# Machine-learning estimates for known or invented materials

[ML-r2SCAN+rVV10 with HSE06 band edges] bismuth indium telluride (BiIn₃Te₆) (space group P2₁/c, No. 14), Te vacancy (V(Te)), defect formation energy minimized over growth conditions (remark: further charges may be stable): defect formation energy at mid-gap = 1.05 eV
[ML-r2SCAN+rVV10 with HSE06 band edges] ZnCdTe2 (space group Pmc21), interstitial H, in the growth that favours it most (remark: further charges may be stable): defect formation energy at mid-gap = 2.04 eV
[ML-r2SCAN with HSE06 band edges] SrGaAlS4 (space group P4/nbm), La on Sr's site, in the growth that favours it most (remark: further charges may be stable): defect formation energy at mid-gap = -0.29 eV
[ML-r2SCAN with HSE06 band edges] Y₄BeSi₅O₁₇ (space group P1̄, No. 2), O vacancy (V(O)), defect formation energy minimized over growth conditions (remark: further charges may be stable): defect formation energy at mid-gap = 1.19 eV